Co3Ta2Te3 [Pmmm] by ML-DFT-r2SCAN -> lowest plasma frequency 0.58 eV
NbRuSr2O6 [P21/c] by ML-DFT-r2SCAN -> size of the spin polarisation at Fermi level 100.0 %